These calculated values have been blurred a little, so none is exact.

With exchange and correlation described by approximate DFT-r2SCAN, the vacancy formation energy (VFE) for Re migration by the vacancy mechanism in Mo (Im-3m, bcc, on Mo's site, paired with a vacancy of Mo) is 2.93 eV.
As for vacancy-assisted diffusion of substitutional gold on rhodium sites in Rh (Fm-3m, fcc), the vacancy formation energy (VFE) with approximate DFT-r2SCAN comes out at about 1.90 eV.
The predicted vacancy formation energy (VFE) for vacancy-assisted diffusion of substitutional zinc on tungsten sites in W (Im-3m, bcc), using approximate DFT-r2SCAN, is about 4.08 eV.
Note on vacancy-assisted diffusion of substitutional zinc on titanium sites in Ti (P63/mmc, hcp): vacancy formation energy (VFE) with approximate DFT-r2SCAN is about 2.32 eV.
Based on approximate DFT-r2SCAN, the vacancy formation energy (VFE) for vacancy-assisted diffusion of substitutional germanium on aluminum sites in Al (Fm-3m, fcc) is estimated at about 1.03 eV.
Based on approximate DFT-r2SCAN, the vacancy formation energy (VFE) for vanadium migration by the vacancy mechanism in Ir (Fm-3m, fcc, on Ir's site, paired with a vacancy of Ir) is estimated at about 1.28 eV.
Our approximate DFT-r2SCAN estimate of the vacancy formation energy (VFE) for vacancy-assisted diffusion of substitutional cobalt on titanium sites in Ti (P63/mmc, hcp) (remark: The search reached its limit of time before it had tried every likely hop, so a lower path is likelier than usual) is about 2.5 eV.
The approximate DFT-r2SCAN number for the vacancy formation energy (VFE) of vacancy-assisted diffusion of substitutional platinum on molybdenum sites in Mo (Im-3m, bcc) is 3.02 eV.
Checked the approximate DFT-r2SCAN vacancy formation energy (VFE) for vacancy-assisted diffusion of substitutional gallium on molybdenum sites in Mo (Im-3m, bcc) and got about 3.36 eV.
The predicted vacancy formation energy (VFE) for vacancy-assisted diffusion of substitutional gallium on rhodium sites in Rh (Fm-3m, fcc), using approximate DFT-r2SCAN, is about 1.53 eV.
For vacancy-assisted diffusion of substitutional tin on tungsten sites in W (Im-3m, bcc), the vacancy formation energy (VFE) at the approximate DFT-r2SCAN level of theory is 4.11 eV.
For vacancy-assisted diffusion of substitutional molybdenum on gold sites in Au (Fm-3m, fcc), the approximate DFT-r2SCAN vacancy formation energy (VFE) is about 0.4 eV.
The approximate DFT-r2SCAN data give the vacancy formation energy (VFE) for vacancy-assisted diffusion of substitutional gold on tantalum sites in Ta (Im-3m, bcc) as about 3.2 eV.
Here the vacancy formation energy (VFE) for vacancy-assisted diffusion of substitutional cobalt on rhodium sites in Rh (Fm-3m, fcc) is given by approximate DFT-r2SCAN as 1.61 eV.
Approximate DFT-r2SCAN predicts the vacancy formation energy (VFE) for vacancy-assisted diffusion of substitutional cobalt on copper sites in Cu (Fm-3m, fcc) to be 1.3 eV.
The vacancy formation energy (VFE) that approximate DFT-r2SCAN assigns to vacancy-assisted diffusion of substitutional indium on platinum sites in Pt (Fm-3m, fcc) is about 0.43 eV.
For a system consisting of W migration by the vacancy mechanism in Ru (P63/mmc, hcp, on Ru's site, paired with a vacancy of Ru), the approximate DFT-r2SCAN vacancy formation energy (VFE) is 3.14 eV.
